Surrogate-model predictions

ML-r2SCAN+rVV10 gives I4₁md TaAs (103) deposited on Cmcm VB (010) a W_sep of 3.66 J m-2.
ML-r2SCAN+rVV10 predicts that Fm-3m TiN(100) on Fm-3m LaMg3(110) has a W_sep of 1.63 J m-2.
ML-r2SCAN+rVV10 predicts that P4/mcc TaTe₄ (100) deposited on Pn3̄m Ag₂O (110) (remark: this method failed a lab check: work of separation) has a W_sep of 1.03 J m-2.
ML-r2SCAN+rVV10 gives R3̄m PdCoO₂ (011̄2) deposited on P2₁/m TaS₃ (102̄) a W_sep of 0.58 J m-2.
ML-r2SCAN+rVV10 predicts that Fm-3m Cu(100) on Fm-3m Rb2SnCl6(111) (remark: this method failed a lab check: work of separation) has a W_sep of 0.97 J m-2.
ML-r2SCAN+rVV10 predicts that Fm3̄m LaSb (100) deposited on P6₃/mmc Ti₃Al (101̄0) has a W_sep of 2.21 J m-2.
ML-r2SCAN+rVV10 gives Pm-3m YbIn(100) on Im-3m W(111) a W_sep of 3.44 J m-2.
ML-r2SCAN+rVV10 predicts that P4̄2₁m BaSe₃ (101) deposited on Pnma BiF₃ (100) has a W_sep of 0.72 J m-2.
ML-r2SCAN+rVV10 gives I4/m Hf5Te4(110) on P63/mmc La(0001) a W_sep of 1.56 J m-2.
ML-r2SCAN+rVV10 gives V(110) on ScB2(10−11) (aluminium diboride structure) (remark: this method has passed no lab check, and failed one on pairs that react) a W_sep of 4.02 J m-2.
ML-r2SCAN+rVV10 predicts that Fm3̄m ScSe (100) deposited on F4̄3m TbNiSb (100) (remark: this method failed a lab check: work of separation) has a W_sep of 1.35 J m-2.
ML-r2SCAN+rVV10 gives P6̄m2 WC (112̄0) deposited on F4̄3m BeS (110) (remark: this method failed a lab check: work of separation) a W_sep of 1.35 J m-2.
ML-r2SCAN+rVV10 gives C2/c BiVO₄ (110) deposited on Fm3̄m KBr (100) a W_sep of 0.35 J m-2.
ML-r2SCAN+rVV10 predicts that Fm3̄m Pd (100) deposited on Pm3̄m TmMg (110) has a W_sep of 4.61 J m-2.
ML-r2SCAN+rVV10 gives Fm-3m Ag(110) on P6/mmm AlB2(10-12) a W_sep of 2.04 J m-2.
ML-r2SCAN+rVV10 predicts that I4₁/a CaZnF₄ (112) deposited on P3̄m1 HfS₂ (0001) has a W_sep of 0.29 J m-2.
ML-r2SCAN+rVV10 gives P3̄m1 HfSe₂ (0001) deposited on I4₁/amd CaCrO₄ (100) a W_sep of 0.3 J m-2.
ML-r2SCAN+rVV10 gives Fm3̄m RbH (110) deposited on P6₃/mmc K₃Bi (101̄0) a W_sep of 0.34 J m-2.
ML-r2SCAN+rVV10 predicts that Pmmn CrSBr(001) on P-43m Cu3TaTe4(110) has a W_sep of 0.22 J m-2.
ML-r2SCAN+rVV10 predicts that P4/mbm Mo₃B₂ (100) deposited on Pm3̄m TbHg (110) has a W_sep of 3.29 J m-2.
ML-r2SCAN+rVV10 gives F-43m InSb(110) on I4/mmm Na2HgO2(001) a W_sep of 0.2 J m-2.
ML-r2SCAN+rVV10 predicts that P4₂/mnm MoO₂ (101) deposited on Pnna BiNbO₄ (010) (remark: this method failed a lab check: work of separation) has a W_sep of 1.48 J m-2.
ML-r2SCAN+rVV10 predicts that Cmcm FeAl₆ (001) deposited on P6₃/mmc Ta₂AlC (0001) has a W_sep of 4.27 J m-2.
ML-r2SCAN+rVV10 predicts that Fm-3m MgO(100) on P63/mmc LaSeF(10-10) has a W_sep of 0.49 J m-2.
ML-r2SCAN+rVV10 gives P3̄m1 Ag₂F (101̄0) deposited on Fdd2 Ba₃P₄ (110) (remark: this method failed a lab check: work of separation) a W_sep of 1.7 J m-2.
ML-r2SCAN+rVV10 predicts that Pm-3m TbMg(110) on Imma Ca3GeO(121) (remark: this method failed a lab check: work of separation) has a W_sep of 1.04 J m-2.
ML-r2SCAN+rVV10 predicts that Bi (0001)/Ni₂B (112) (remark: this method has passed no lab check, and failed one on pairs that react) has a W_sep of 1.86 J m-2.
ML-r2SCAN+rVV10 gives Fm3̄m Rh₂P (110) deposited on R3̄m KNdTe₂ (101̄4) (remark: this method failed a lab check: work of separation) a W_sep of 1.2 J m-2.
ML-r2SCAN+rVV10 gives Ni(001) on Ti2N(101) (anti-rutile structure) (remark: this method has passed no lab check, and failed one on pairs that react) a W_sep of 3.93 J m-2.
ML-r2SCAN+rVV10 gives Fm3̄m Co₂MnGa (100) deposited on Fm3̄m Au (100) a W_sep of 3.8 J m-2.
ML-r2SCAN+rVV10 predicts that Pnma PdGe (011) deposited on P6₃/mmc Mg (0001) has a W_sep of 1.73 J m-2.
ML-r2SCAN+rVV10 gives Fm-3m VH2(111) on I4/mmm Ba2ZrS4(001) (remark: this method failed a lab check: work of separation) a W_sep of 0.65 J m-2.